Estimated by a model fitted to DFT

We ran ML-r²SCAN+rVV10 on orthorhombic BaNb2O6(021)/cubic BaO(100) and found that its work per unit area to separate the interface into two free surfaces is 0.56 J/m^2. When hexagonal Mg(0001)/hexagonal Ta3AlC2(0001) is calculated with ML-r²SCAN+rVV10, the work per unit area to separate the interface into two free surfaces is 3.42 J/m^2. We ran ML-r²SCAN+rVV10 on tetragonal Hf2Si(001)/tetragonal Zr2Si(001) and found that its work per unit area to separate the interface into two free surfaces is 5.04 J/m^2. We ran ML-r²SCAN+rVV10 on monoclinic MoO2(10-1)/hexagonal YB2(11-20) and found that its work per unit area to separate the interface into two free surfaces is 2.61 J/m^2.